None of the values below was calculated or measured; each is a machine-learned estimate of what the named method would yield. Some random noise has been added.

With estimated r2SCAN+rVV10, the relaxed work of adhesion for a film of RuAl (110) on Re-terminated ReB₂ (0001) with 0.19 ML of O at the interface (remark: this method has passed no lab check, and failed one on pairs that react) is about 3.8 J/m2.
Here the segregation energy (negative when the best interface site is more stable than a site inside the semiconductor) for substitutional P at the plane of contact between Sn and SiGe (110) (remark: an idealized interface) is given by estimated r2SCAN meta-GGA as about -1.4 eV.
Applied to the Bi (0001)/Ti-terminated Ti₂AlN (0001) stack with H at 4.1 atoms per nm² between the layers (remark: this method has passed no lab check, and failed one on pairs that react), estimated r2SCAN+rVV10 gives the work of separation as 1.5 J/m2.
When the amorphous ScTaO₄/Si (001) interface with the Ni interstitial (remark: an idealized interface; a learned potential made the glass) is treated with estimated r2SCAN meta-GGA, the bulk-to-interface segregation energy is about -0.29 eV.
For reference, the estimated HSE06 hybrid DFT binding energy of the complex (neutral pair from neutral constituents, energy released on pairing) for the $\mathrm{Ag_{Ge}}$-$\mathrm{W_{Ge}}$ complex in diamond-cubic Ge is 0.8 eV.
According to estimated r2SCAN meta-GGA, the best-site segregation energy for an interstitial Cl atom at the plane of contact between amorphous Hf₂La₂O₇ and Si (001) (remark: an idealized interface; a learned potential made the glass) equals -3.36 eV.
The estimated r2SCAN meta-GGA value of the dopant segregation energy (positive if the dopant prefers the semiconductor interior to every interface site) for interstitial O placed at the Ni₃Ge (Cu3Au type)-on-Si (110) interface (remark: an idealized interface) is -0.7 eV.
Within the estimated HSE06 hybrid DFT approximation, the binding energy of the complex (> 0 is attractive) for neutral pair from neutral constituents for the Au-W pair (Au_{i}–W_{i}) in diamond (C) takes the value 2.9 eV.
With exchange and correlation described by estimated r2SCAN meta-GGA, the relaxed adhesion energy (work per area to split the interface, minimized over which surface keeps the impurity) for Nb₂O₅ (111) covered first with a sheet density of 4.0e14 Ti atoms per cm² and then with Ag (001) (remark: not checked against measurements) is 0.6 J/m2.
For an interface holding a sheet density of 1.2e15 F atoms per cm² between Ag (111) and PtCoO₂ (011̄2) (remark: this method has passed no lab check, and failed one on pairs that react), we find the estimated r2SCAN+rVV10 work of separation (relaxed, with the impurity staying on whichever surface gives the lower energy) to be 1.9 J/m2.
The table lists the estimated r2SCAN meta-GGA relaxed work of separation for a film of Os (0001) on C-terminated WC (0001) with 3.4 atoms of Cl per square nanometre at the interface (remark: not checked against measurements) as about 1.7 J/m2.
The predicted interstitial-to-cluster binding energy for diamond-cubic Ge containing an extra Hf atom between lattice sites attached to the vacancy-dopant cluster ZnV (remark: all defects neutral), using estimated HSE06 hybrid DFT, is 3.29 eV.
We consider a vacancy with one Be and two In on neighbouring lattice sites in diamond-cubic Ge (Fd-3m, #227) (remark: all defects neutral), for which the estimated HSE06 hybrid DFT total vacancy-dopant binding energy is 2.66 eV.
The complex binding energy for neutral pair from neutral constituents (> 0 is attractive) for interstitial Cr next to interstitial Hf in HfO2 (Pca21), according to estimated HSE06 hybrid DFT, is 0.68 eV.
